Surrogate-model predictions

Within ML-estimated r2SCAN+rVV10, Pm-3m ScAl₃(100) deposited on I-42d CdGeAs₂(100) (remark: this method failed a lab check: work of separation) is found to have a work of separation W_sep of 1.57 J m-2.

Within ML-estimated r2SCAN+rVV10, I4/mcm TiSb₂(110) deposited on R-3m B₆O(01-12) (remark: this method failed a lab check: work of separation) is found to have a work of separation W_sep of 2.71 J m-2.

Within ML-estimated r2SCAN+rVV10, P6₃/mmc Ta₂GaC(0001) deposited on C2/m Nb₆C₅(11-1) is found to have a work of separation W_sep of 4.22 J m-2.

Within ML-estimated r2SCAN+rVV10, P4/mmm FeNi(101) on Immm LiC(101) (remark: this method failed a lab check: work of separation) is found to have a work of separation W_sep of 1.88 J m-2.

Pm-3m YbPd(110) deposited on Fd-3m Ge(110) was studied in ML-estimated r2SCAN+rVV10 (remark: this method failed a lab check: work of separation), where its work of separation W_sep equals 2.27 J m-2.

Fm-3m HgF₂(110) deposited on C2/m BaBiO₃(010) was studied in ML-estimated r2SCAN+rVV10, where its work of separation W_sep equals 1.29 J m-2.

Within ML-estimated r2SCAN+rVV10, P6₃/mmc SrCuAs(10-10) deposited on Fd-3m ZnRh₂O₄(100) is found to have a work of separation W_sep of 2.24 J m-2.

P-3m1 Sc2C(01-11) on I4/mmm TaNi2(112) was studied in ML-estimated r2SCAN+rVV10, where its work of separation W_sep equals 3.59 J m-2.

Within ML-estimated r2SCAN+rVV10, Pm-3m LaZn(110) deposited on Pnma Ca₂Ge(011) (remark: this method failed a lab check: work of separation) is found to have a work of separation W_sep of 1.29 J m-2.

Fm-3m Au(110) on Cmcm ScGe(111) was studied in ML-estimated r2SCAN+rVV10, where its work of separation W_sep equals 2.23 J m-2.

Within ML-estimated r2SCAN+rVV10, P2₁ HfZrO₄(001) [ferroelectric hafnia (100)] deposited on Pca2₁ HfO₂(110) is found to have a work of separation W_sep of 2.37 J m-2.

Ni(111) on TaC(001) (rock salt structure) was studied in ML-estimated r2SCAN+rVV10 (remark: this method has passed no lab check, and failed one on pairs that react), where its work of separation W_sep equals 3.27 J m-2.

P6₃/mmc VP(10-10) deposited on Fd-3m YNi₂(100) was studied in ML-estimated r2SCAN+rVV10, where its work of separation W_sep equals 3.28 J m-2.

C2/c BiVO₄(110) deposited on C2/c Nb₂O₅(001) was studied in ML-estimated r2SCAN+rVV10, where its work of separation W_sep equals 0.93 J m-2.

Within ML-estimated r2SCAN+rVV10, Fm-3m Cu(110) deposited on Pnma SrZrO₃(001) (remark: this method failed a lab check: work of separation) is found to have a work of separation W_sep of 1.19 J m-2.

P42/mnm MoO2(100) on P2/c YTaO4(010) was studied in ML-estimated r2SCAN+rVV10 (remark: this method failed a lab check: work of separation), where its work of separation W_sep equals 0.9 J m-2.

Within ML-estimated r2SCAN+rVV10, P-6m2 WC(10-11) deposited on R-3m RbSmS₂(0001) (remark: this method failed a lab check: work of separation) is found to have a work of separation W_sep of 0.33 J m-2.

Within ML-estimated r2SCAN+rVV10, Pb(111) on Li2SiO3(100) (lithium metasilicate structure) (remark: this method failed a lab check: a work of adhesion's change between two substrates) is found to have a work of separation W_sep of 0.28 J m-2.

Within ML-estimated r2SCAN+rVV10, I4/mmm TiAl₃(001) deposited on R-3m Ba₃Nb₂O₈(01-12) (remark: this method failed a lab check: work of separation) is found to have a work of separation W_sep of 1.21 J m-2.

Within ML-estimated r2SCAN+rVV10, P4₂/mnm CrO₂(101) deposited on P6₃/mmc Mg(10-10) is found to have a work of separation W_sep of 3.08 J m-2.

Within ML-estimated r2SCAN+rVV10, P6₃/mcm Sc₅Ge₃(10-10) deposited on Im-3m Li(110) is found to have a work of separation W_sep of 1.64 J m-2.

Pm-3m YbIn(100) deposited on P6/mmm YGa₂(10-11) was studied in ML-estimated r2SCAN+rVV10, where its work of separation W_sep equals 1.98 J m-2.

Within ML-estimated r2SCAN+rVV10, Fd-3m ZrW2(110) on Pm-3m YbIn(100) is found to have a work of separation W_sep of 3.5 J m-2.

R-3m Bi(0001) deposited on R-3 Ba₂BiSbO₆(0001) was studied in ML-estimated r2SCAN+rVV10 (remark: this method failed a lab check: work of separation), where its work of separation W_sep equals 0.39 J m-2.